Learned estimates of DFT results (not calculations).

CaSrTi₂O₆ (P4/mmm, no. 123) was studied in ML-GW (G₀W₀@r2SCAN), where its predicted band gap equals 3.7 eV.

Ca3CdSe4 (C2/m) was studied in ML-HSE06, where its predicted band gap equals 2.7 eV.